Properties predicted by machine learning for real and hypothetical materials (not calculations)

TaP(001) [I4<sub>1</sub>md] with a SrO(100) [Fm-3m] overlayer, coincidence cell 2
functional: ML-r2SCAN+rVV10
remark: this method failed a lab check
separation work: 1.7 J m-2

glassy zirconium lanthanum sodium oxide (Zr<sub>0.45</sub>La<sub>0.35</sub>Na<sub>0.2</sub>O<sub>1.525</sub>)
functional: ML-r2SCAN with HSE06's shift
remark: a learned potential made the glass; this method failed a lab check
estimated optical band gap (Tauc): 5.2 eV

Hf<sub>2</sub>Al<sub>4</sub>C<sub>5</sub> in R-3m
functional: ML-r2SCAN, quasi-harmonic to first order
mean linear thermal expansion coefficient at 300 K from r2SCAN: 6 10⁻⁶/K

K<sub>5</sub>ScO<sub>4</sub> in Pbca
functional: ML-r²SCAN
modulus of elasticity in shear: 14 GPa

BaIn2Se4 in Fddd, N on Se's site
functional: ML-HSE06
remark: further charges may be stable
(-/0) thermodynamic transition level above the valence band edge: 0.9 eV

β-Al<sub>1.25</sub>In<sub>0.5</sub>Ga<sub>0.25</sub>O<sub>3</sub>/β-(Al<sub>0.75</sub>Ga<sub>0.25</sub>)<sub>2</sub>O<sub>3</sub> heterostructure (substrate: β-Ga<sub>2</sub>O<sub>3</sub>(001))
functional: an ML model of a dielectric-dependent hybrid+SOC
remark: this method failed a lab check
valence-band edge of β-Al<sub>1.25</sub>In<sub>0.5</sub>Ga<sub>0.25</sub>O<sub>3</sub> above that of β-Al<sub>1.5</sub>Ga<sub>0.5</sub>O<sub>3</sub>: 0.2 eV

Ga<sub>7</sub>Zn<sub>2</sub>P<sub>2</sub> in C2/m
functional: ML-r²SCAN
ω<sub>p</sub>: 5.2 eV

SrRhCd2 in Cmcm
functional: ML-r²SCAN
bulk modulus K: 53 GPa

Sr<sub>2</sub>Ru<sub>5</sub>Ga<sub>9</sub> in I4/mmm
functional: ML-r²SCAN
bulk modulus K: 125 GPa

a-Zr<sub>0.6</sub>Si<sub>0.4</sub>O<sub>1.22</sub>N<sub>0.52</sub>/GaN interface
functional: ML-r2SCAN with hybrid band edges
remark: a learned potential made the glass; this method failed a lab check
conduction band offset (CBO, barrier for electrons): 1.4 eV

Pnma TiSi(001) on R-3c GaF3(0001), fit 2
functional: ML-r2SCAN+rVV10 with HSE06 band edges
remark: this method failed a lab check
φ<sub>Bn</sub>: 1.3 eV

ThB<sub>2</sub>Sb<sub>2</sub>P<sub>2</sub>O<sub>15</sub> in I4<sub>1</sub>/amd
functional: ML-PBE0
remark: without LO-TO splitting
highest-frequency Γ mode without LO–TO splitting: 1271 cm-1

glassy Se-Ge-Sb (39 at.% Ge and 12 at.% Sb, balance Se)
functional: an ML model of a learned potential
ρ<sub>mass</sub>: 4.8 g/cc

chalcopyrite CaGeN<sub>2</sub>, gallium at the germanium position
functional: ML-HSE06
remark: further charges may be stable
(-/0) thermodynamic transition level above the valence band edge: 0.5 eV

crystalline MoTi/a-Al<sub>2</sub>O<sub>3</sub>, interfacial oxygen 4.5 nm⁻²
functional: ML-r²SCAN
remark: a learned potential made the glass
unrelaxed W<sub>ad</sub>: 2.6 J m-2

KLiNpF<sub>6</sub> (0001) surface in P-31c, from the bulk band edges
functional: ML-r²SCAN
E<sub>vac</sub> − E<sub>VBM</sub>: 4.8 eV

Ge2N in Cc, neutral N vacancy, N-rich
functional: ML-r²SCAN
formation energy E<sub>f</sub>: 2.0 eV

Sc<sub>2</sub>HfN<sub>3</sub> (130) surface in C2/m
functional: ML-r²SCAN
WF: 1.9 eV

MgAl<sub>2</sub>O<sub>4</sub>(110) [Fd-3m] with a MoS<sub>2</sub>(0001) [P6<sub>3</sub>/mmc] overlayer
functional: ML-r2SCAN+rVV10
remark: this method failed a lab check
separation work: 0.4 J m-2

Sr<sub>6</sub>Ca<sub>6</sub>Co in Pmma
functional: ML-r²SCAN
modulus of elasticity in shear: 8 GPa

amorphous SiO<sub>2</sub>/HfO<sub>2</sub> with a mixed-oxide dipole layer (75% V, 25% Al)
functional: ML-r²SCAN
remark: a learned potential made the glass; this method failed a lab check; the HfO2 is largely crystalline
Vth change: -0.07 V

Tc(0001) [P6<sub>3</sub>/mmc] with a Ba<sub>2</sub>BiSbO<sub>6</sub>(11-20) [R-3] overlayer
functional: ML-r2SCAN+rVV10
remark: this method failed a lab check
separation work: 2.2 J m-2

Fr<sub>2</sub>GeSi<sub>3</sub>O<sub>9</sub> in P321
functional: ML-HSE06
estimated bandgap: 5.8 eV

CsNb<sub>12</sub>C<sub>6</sub>O<sub>6</sub> in P-31m
functional: ML-r²SCAN
formation enthalpy: -1.4 eV atom⁻¹